Values estimated by a neural network for possibly hypothetical materials (not calculations).

With ML-r2SCAN, we obtain for the (100) facet of ordered ZnTe0.5Se0.5 [I-42d, tetragonal] a surface energy σ of 0.47 J m-2. With ML-r2SCAN, we obtain for the (331) surface of AuZnGa [F-43m] a surface energy σ of 0.87 J m-2. Calculations on the (10-11) facet of Zr2TaN3 [P63/mmc, hexagonal] with ML-r2SCAN yield a surface energy σ of 2.29 J m-2. With ML-r2SCAN+rVV10, we obtain for the (10-11) facet of Sn3Se5 [R-3m, rhombohedral] a surface energy σ of 0.32 J m-2. Calculations on the (100) facet of CSb3 [C2/m, monoclinic] with ML-r2SCAN yield a surface energy σ of 0.11 J m-2. With ML-r2SCAN, we obtain for the (110) facet of KCo4Sn2 [I-4c2, tetragonal] a surface energy σ of 0.54 J m-2. With ML-r2SCAN, we obtain for the (110) facet of Be6GeCl4F12 [I-43m, cubic] a surface energy σ of 0.37 J m-2. Calculations on the (10-1) facet of PdGa2O5 [C2/c, monoclinic] with ML-r2SCAN yield a surface energy σ of 1.37 J m-2. With ML-r2SCAN, we obtain for the (113) surface of YPt3Ga [P4mm] a surface energy σ of 1.45 J m-2. With ML-r2SCAN, we obtain for the (010) facet of BaY2O4 [Cmcm, orthorhombic] a surface energy σ of 1.02 J m-2. Calculations on the (110) surface of LaNiAs [F-43m] with ML-r2SCAN yield a surface energy σ of 0.81 J m-2. Calculations on the (1-30) facet of ReCd11As24 [P-1, triclinic] with ML-r2SCAN+rVV10 yield a surface energy σ of 0.61 J m-2. With ML-r2SCAN, we obtain for the (10-1) facet of ScSnF7 [P21, monoclinic] a surface energy σ of 0.65 J m-2. Calculations on the (11-20) facet of InSeI [R3m, rhombohedral] with ML-r2SCAN+rVV10 yield a surface energy σ of 0.34 J m-2. Calculations on the (010) facet of ReRuIr2 [Cmcm, orthorhombic] with ML-r2SCAN yield a surface energy σ of 3.02 J m-2. Calculations on the (110) facet of NaSc2NbS4 [P2/c, monoclinic] with ML-r2SCAN yield a surface energy σ of 0.62 J m-2. Calculations on the (301) facet of Cd2Ta2O7 [I-42d, tetragonal] with ML-r2SCAN yield a surface energy σ of 1.32 J m-2. Calculations on the (210) facet of Zr4RhC2 [Cmcm, orthorhombic] with ML-r2SCAN yield a surface energy σ of 1.97 J m-2. With ML-r2SCAN, we obtain for the (0001) facet of NaAg3Sc4Te8 [R-3m, rhombohedral] a surface energy σ of 0.35 J m-2. Calculations on the (112) surface of SrCuHgF [P4/nmm] with ML-r2SCAN+rVV10 yield a surface energy σ of 0.74 J m-2. With ML-r2SCAN, we obtain for the (100) facet of MgCo2Ag4 [I4/mmm, tetragonal] a surface energy σ of 1.11 J m-2. Calculations on the (130) facet of K3AsS4 [Cmc21, orthorhombic] with ML-r2SCAN+rVV10 yield a surface energy σ of 0.32 J m-2. Calculations on the (110) facet of GaAl26P27 [F-43m, cubic] with ML-r2SCAN yield a surface energy σ of 1.03 J m-2. Calculations on the (11-2) facet of Sc6Ir2TeSe3 [C2/m, monoclinic] with ML-r2SCAN+rVV10 yield a surface energy σ of 0.88 J m-2.